Estimates for ideal, clean interfaces

Ti₅Si₃(101̄0) (P6₃/mcm) on a Ca₂Si(011) (Pnma) substrate
functional: surrogate r²SCAN+rVV10
remark: this method failed a lab check: work of separation
work of separation: 2.13 J m⁻²

SiC(111)A (F4̄3m) on a RbAlF₄(100) (P4/mbm) substrate
functional: surrogate r²SCAN+rVV10
work of separation: 0.99 J m⁻²

LiBr(100) (Fm3̄m) on a ZnTe(110) (F4̄3m) substrate
functional: surrogate r²SCAN+rVV10
work of separation: 0.16 J m⁻²

Sr(111) deposited on Ti-terminated Ti₅Si₃(101̄1)
functional: surrogate r²SCAN+rVV10
remark: this method has passed no lab check, and failed one on pairs that react
work of separation: 1.75 J m⁻²

ThO₂(111) (Fm3̄m) on a BaAgP(0001) (P6₃/mmc) substrate
functional: surrogate r²SCAN+rVV10
work of separation: 0.38 J m⁻²

YGe(001) (Cmcm) on a ZnCr₂O₄(100) (Fd3̄m) substrate
functional: surrogate r²SCAN+rVV10
remark: this method failed a lab check: work of separation
work of separation: 2.47 J m⁻²

VTc(111) (Pm3̄m) on a Pd(111) (Fm3̄m) substrate
functional: surrogate r²SCAN+rVV10
work of separation: 4.8 J m⁻²

RuO₂(110) (P4₂/mnm) on a CsHgF₃(100) (Pm3̄m) substrate
functional: surrogate r²SCAN+rVV10
remark: this method failed a lab check: work of separation
work of separation: 1.33 J m⁻²

AuSn(101̄0) (P6₃/mmc) on a SnO(001) (P4/nmm) substrate
functional: surrogate r²SCAN+rVV10
remark: this method failed a lab check: work of separation
work of separation: 0.4 J m⁻²

LiCl(100) (Fm3̄m) on a NaErS₂(101̄4) (R3̄m) substrate
functional: surrogate r²SCAN+rVV10
work of separation: 0.41 J m⁻²

In₄Se₃(010) (Pnnm) on a Cu₂CdGeSe₄(001) (I4̄2m) substrate
functional: surrogate r²SCAN+rVV10
work of separation: 0.33 J m⁻²

P63/mmc Zn(0001) on P-31c Ti3O(10-11)
functional: surrogate r²SCAN+rVV10
work of separation: 3.08 J m⁻²